junction between MgS0.3125Te0.6875 and In0.625Al0.1875Ga0.1875As0.375Sb0.625, strained to InAs (001) | ML-HSE06 + spin-orbit coupling (remark: this method failed a lab check) | CBO (In0.625Al0.1875Ga0.1875As0.375Sb0.625 relative to MgS0.3125Te0.6875) -0.92 eV
Al0.1875Ga0.8125P/In0.25Al0.75P on GaAs(001) | ML-HSE06 + spin-orbit coupling (remark: this method failed a lab check) | CBO (In0.25Al0.75P relative to Al0.1875Ga0.8125P) -0.07 eV
junction between GaAs0.6875P0.3125 and Hg0.1875Cd0.8125Se, strained to GaP0.5Sb0.5 (001) | ML-HSE06 + spin-orbit coupling (remark: this method failed a lab check) | CBO (Hg0.1875Cd0.8125Se relative to GaAs0.6875P0.3125) -0.76 eV
junction between GaAs0.875Sb0.125 and AlP0.625Sb0.375, strained to GaP0.5625Sb0.4375 (001) | ML-HSE06 + spin-orbit coupling (remark: this method failed a lab check) | CBO (AlP0.625Sb0.375 relative to GaAs0.875Sb0.125) 0.14 eV
junction between ZnS0.625Te0.375 and GaAs, strained to GaAs0.7P0.3 (110) | ML-HSE06 + spin-orbit coupling (remark: this method failed a lab check) | CBO (GaAs relative to ZnS0.625Te0.375) -0.12 eV
junction between In0.6875Al0.3125As0.875P0.125 and InP, strained to GaAs (110) | ML-HSE06 + spin-orbit coupling (remark: this method failed a lab check) | CBO (InP relative to In0.6875Al0.3125As0.875P0.125) 0.00 eV
junction between Si0.9375Sn0.0625 and Si0.875Sn0.125, strained to Si0.75Ge0.25 (110) | ML-HSE06 + spin-orbit coupling (remark: this method failed a lab check) | CBO (Si0.875Sn0.125 relative to Si0.9375Sn0.0625) -0.09 eV
junction between In0.5Al0.125Ga0.375As and Zn0.4375Cd0.5625Se, strained to InP (001) | ML-HSE06 + spin-orbit coupling (remark: this method failed a lab check) | CBO (Zn0.4375Cd0.5625Se relative to In0.5Al0.125Ga0.375As) 0.07 eV
junction between Si0.6875Ge0.1875Sn0.125 and Si0.96875Ge0.03125, strained to Ge (001) | ML-HSE06 + spin-orbit coupling (remark: this method failed a lab check) | CBO (Si0.96875Ge0.03125 relative to Si0.6875Ge0.1875Sn0.125) -0.41 eV
junction between In0.5Ga0.5As0.1875P0.375Sb0.4375 and InAs, strained to GaSb (110) | ML-HSE06 + spin-orbit coupling (remark: this method failed a lab check) | CBO (InAs relative to In0.5Ga0.5As0.1875P0.375Sb0.4375) -0.38 eV
In0.5Ga0.5As/MgSe0.75Te0.25 on In0.25Al0.75As(001) | ML-HSE06 + spin-orbit coupling (remark: this method failed a lab check) | CBO (MgSe0.75Te0.25 relative to In0.5Ga0.5As) 0.94 eV
Al0.75Ga0.25As0.25Sb0.75/GaAs on InP(001) | ML-HSE06 + spin-orbit coupling (remark: this method failed a lab check) | CBO (GaAs relative to Al0.75Ga0.25As0.25Sb0.75) -0.70 eV
junction between Si0.84375Ge0.09375Sn0.0625 and Hg0.375Zn0.625Se, strained to InP (001) | ML-HSE06 + spin-orbit coupling (remark: this method failed a lab check) | CBO (Hg0.375Zn0.625Se relative to Si0.84375Ge0.09375Sn0.0625) -0.10 eV
junction between CdS0.0625Se0.9375 and ZnTe, strained to GaSb (110) | ML-HSE06 + spin-orbit coupling (remark: this method failed a lab check) | CBO (ZnTe relative to CdS0.0625Se0.9375) 1.38 eV
junction between In0.0625Ga0.9375As0.8125Sb0.1875 and In0.75Al0.25As0.125P0.875, strained to GaAs (001) | ML-HSE06 + spin-orbit coupling (remark: this method failed a lab check) | CBO (In0.75Al0.25As0.125P0.875 relative to In0.0625Ga0.9375As0.8125Sb0.1875) 0.21 eV
junction between In0.5625Al0.125Ga0.3125P and InAs0.5625P0.4375, strained to InP (001) | ML-HSE06 + spin-orbit coupling (remark: this method failed a lab check) | CBO (InAs0.5625P0.4375 relative to In0.5625Al0.125Ga0.3125P) -0.51 eV
junction between Al0.375Ga0.625N and Al0.125In0.875N, strained to GaN (0001) | ML-HSE06 + spin-orbit coupling (remark: this method failed a lab check) | CBO (Al0.125In0.875N relative to Al0.375Ga0.625N) -1.58 eV
junction between Al0.3125Ga0.6875P and In0.0625Al0.1875Ga0.75As0.8125Sb0.1875, strained to GaP (001) | ML-HSE06 + spin-orbit coupling (remark: this method failed a lab check) | CBO (In0.0625Al0.1875Ga0.75As0.8125Sb0.1875 relative to Al0.3125Ga0.6875P) -0.04 eV
junction between In0.375Ga0.625As0.875Sb0.125 and Zn0.4375Cd0.3125Mg0.25S0.125Se0.875, strained to InP (001) | ML-HSE06 + spin-orbit coupling (remark: this method failed a lab check) | CBO (Zn0.4375Cd0.3125Mg0.25S0.125Se0.875 relative to In0.375Ga0.625As0.875Sb0.125) 0.43 eV
junction between In0.1875Al0.8125As0.0625Sb0.9375 and Ge, strained to GaAs (001) | ML-HSE06 + spin-orbit coupling (remark: this method failed a lab check) | CBO (Ge relative to In0.1875Al0.8125As0.0625Sb0.9375) 0.14 eV
junction between Al0.3125Ga0.6875As0.75Sb0.25 and GaAs0.5625Sb0.4375, strained to InP (001) | ML-HSE06 + spin-orbit coupling (remark: this method failed a lab check) | CBO (GaAs0.5625Sb0.4375 relative to Al0.3125Ga0.6875As0.75Sb0.25) -0.15 eV
Zn0.625Cd0.375S0.8125Se0.1875/AlSb on In0.125Al0.875As(001) | ML-HSE06 + spin-orbit coupling (remark: this method failed a lab check) | CBO (AlSb relative to Zn0.625Cd0.375S0.8125Se0.1875) 0.37 eV
junction between Al0.125Ga0.875As0.5625Sb0.4375 and In0.0625Al0.9375As0.5625P0.4375, strained to Al0.4375Ga0.5625P (001) | ML-HSE06 + spin-orbit coupling (remark: this method failed a lab check) | CBO (In0.0625Al0.9375As0.5625P0.4375 relative to Al0.125Ga0.875As0.5625Sb0.4375) -0.26 eV
In0.6875Al0.3125As0.75Sb0.25/Hg0.1875Cd0.8125Se on InAs(001) | ML-HSE06 + spin-orbit coupling (remark: this method failed a lab check) | CBO (Hg0.1875Cd0.8125Se relative to In0.6875Al0.3125As0.75Sb0.25) -0.41 eV